Calculated results with some random noise added

When La occupying one Hf site immediately neighbouring Sr substituting for Hf in polar orthorhombic HfO2 [Pca21] is calculated with approximate HSE06 (remark: the host may rearrange around La_Hf–Sr_Hf(0)), the binding energy (positive if they attract) (between neutral defects) is 0.5 eV.